Estimates, from a fitted model

# ML-estimated enthalpy of formation [eV/atom]
MnB₃O₆: -2.54
Na₂CuO₂: -1.35
anti-bixbyite Cd₃N₂: 0.26
I41/a CuSe3: -0.08
Na₃Al₂: 0.00
BH₂: 0.00
BrF: -0.58
CaCeO₃: -3.56